# Surrogate-model predictions for known or invented materials

ThRuSi (P4/nmm) | ML-r²SCAN | DOS(EF) 0.7 per eV per atom